# Estimates from a network trained on simulations (not calculations)

ZrTe3(001) [P2_1/m]/PbTe(110) [Fm-3m] interface / ML-r²SCAN+rVV10 (remark: this method failed a lab check) / work of separation W_sep: 0.3 J m⁻²
Fm-3m Al(100) on I4/mmm Pa(110) / ML-r²SCAN+rVV10 (remark: this method failed a lab check) / work of separation W_sep: 2.9 J m⁻²
Ta2O5(111) [C2/c]/Ba3MgNb2O9(01-11) [P-3m1] interface / ML-r²SCAN+rVV10 (remark: this method failed a lab check) / work of separation W_sep: 1.7 J m⁻²
Sn(100) [I4_1/amd]/ZrO2(101) [P4_2/nmc] interface, fit 3 / ML-r²SCAN+rVV10 (remark: this method failed a lab check) / work of separation W_sep: 0.5 J m⁻²
Li(100) [Im-3m]/PbSe(100) [Fm-3m] interface / ML-r²SCAN+rVV10 (remark: this method failed a lab check) / work of separation W_sep: 1.2 J m⁻²
TiGa3(001) [I4/mmm]/Ca2Si(100) [Pnma] interface / ML-r²SCAN+rVV10 (remark: this method failed a lab check) / work of separation W_sep: 1.5 J m⁻²
Ti(10-11) [P6_3/mmc]/Ni(111) [Fm-3m] interface / ML-r²SCAN+rVV10 (remark: this method failed a lab check) / work of separation W_sep: 5.1 J m⁻²
HfO2(100) [Pca2_1]/CsF(100) [Fm-3m] interface / ML-r²SCAN+rVV10 (remark: this method failed a lab check) / work of separation W_sep: 0.8 J m⁻²
Pm-3m MgAg(111) on P41212 SiO2(101) / ML-r²SCAN+rVV10 (remark: this method failed a lab check) / work of separation W_sep: 2.3 J m⁻²
P3121 BiPO4(10-10) on Ia-3 Dy2O3(110) / ML-r²SCAN+rVV10 (remark: this method failed a lab check) / work of separation W_sep: 1.2 J m⁻²
ThSe(100) [Fm-3m]/BaTe(100) [Fm-3m] interface / ML-r²SCAN+rVV10 (remark: this method failed a lab check) / work of separation W_sep: 0.6 J m⁻²
ZrS3(001) [P2_1/m]/Ge(100) [Fd-3m] interface / ML-r²SCAN+rVV10 (remark: this method failed a lab check) / work of separation W_sep: 0.7 J m⁻²
B6P(0001) [R-3m]/MnS(100) [Fm-3m] interface / ML-r²SCAN+rVV10 (remark: this method failed a lab check) / work of separation W_sep: 2.0 J m⁻²
F-43m GaSb(110) on Pm-3m K3AuO(110) / ML-r²SCAN+rVV10 (remark: this method failed a lab check) / work of separation W_sep: 0.3 J m⁻²
In(001) [I4/mmm]/Li2PdO2(001) [Immm] interface / ML-r²SCAN+rVV10 (remark: this method failed a lab check) / work of separation W_sep: 0.5 J m⁻²
P-3m1 CaMg2Bi2(10-11) on Pm-3m CsPbF3(100) / ML-r²SCAN+rVV10 (remark: this method failed a lab check) / work of separation W_sep: 0.8 J m⁻²
Cmc21 WP2(021) on P-3m1 Ni2In3(0001) / ML-r²SCAN+rVV10 (remark: this method failed a lab check) / work of separation W_sep: 1.9 J m⁻²
Gd3NbO7(100) [Cmcm]/Al2O3(100) [C2/m] interface / ML-r²SCAN+rVV10 (remark: this method failed a lab check) / work of separation W_sep: 1.1 J m⁻²
V(110) [Im-3m]/CoSi(100) [P2_13] interface / ML-r²SCAN+rVV10 (remark: this method failed a lab check) / work of separation W_sep: 4.9 J m⁻²
GaSb(110) [F-43m]/Ba3V2O8(0001) [R-3m] interface / ML-r²SCAN+rVV10 (remark: this method failed a lab check) / work of separation W_sep: 0.2 J m⁻²
Y2BiO2(101) [I4/mmm]/Te2O5(100) [P2_1] interface / ML-r²SCAN+rVV10 (remark: this method failed a lab check) / work of separation W_sep: 2.6 J m⁻²
Cu3Au(110) [Pm-3m]/CuInTe2(110) [I-42d] interface, fit 2 / ML-r²SCAN+rVV10 (remark: this method failed a lab check) / work of separation W_sep: 1.6 J m⁻²
I4/mcm Mo5Si3(100) on Fm-3m MgS(100) / ML-r²SCAN+rVV10 (remark: this method failed a lab check) / work of separation W_sep: 1.4 J m⁻²
Zr2InN(0001) [P6_3/mmc]/Si(100) [Fd-3m] interface / ML-r²SCAN+rVV10 (remark: this method failed a lab check) / work of separation W_sep: 3.7 J m⁻²